Neural-network predictions for possibly hypothetical materials (not simulated directly)

Crystal & Symmetry & Method & Abbe coefficient \\
\hline
rhombohedral Rb$_{6}$PbCl$_{8}$ (rubidium lead chloride) & No. 148 & ML-r2SCAN+rVV10 shifted to the HSE06 gap & 33 \\
triclinic C$_{40}$H$_{24}$CuBr$_{6}$O$_{6}$ & No. 2 & ML-r2SCAN+rVV10 shifted to the HSE06 gap & 17 \\
monoclinic KCe(CO$_{3}$)$_{2}$ & No. 15 & ML-r2SCAN+U shifted to the HSE06 gap & 68 \\
triclinic C$_{13}$H$_{14}$ClN$_{5}$ & No. 2 & ML-r2SCAN+rVV10 shifted to the HSE06 gap & 17 \\
Ge12H20S6O2 & P-1 & ML-r2SCAN+rVV10 shifted to the HSE06 gap & 15 \\
rhombohedral CaNdAlO$_{4}$ (calcium neodymium aluminum oxide) & No. 160 & ML-r2SCAN shifted to the HSE06 gap & 47 \\
SrW2(PO4)2 & P21/c & ML-r2SCAN shifted to the HSE06 gap & 23 \\
Ge13H9CoBiO5 & C2/c & ML-r2SCAN+rVV10 shifted to the HSE06 gap & 8 \\
TlInTe2O8 & C2/m & ML-r2SCAN shifted to the HSE06 gap & 22 \\
tetragonal Sr$_{2}$InCu$_{3}$O$_{6}$ (strontium indium copper oxide) & No. 123 & ML-r2SCAN shifted to the HSE06 gap & 9 \\
tetragonal Cr$_{4}$Se$_{5}$Cl$_{2}$ & No. 108 & ML-r2SCAN shifted to the HSE06 gap & 7 \\
monoclinic Ca$_{7}$Al$_{22}$O$_{40}$ (calcium aluminum oxide) & No. 8 & ML-r2SCAN shifted to the HSE06 gap & 66 \\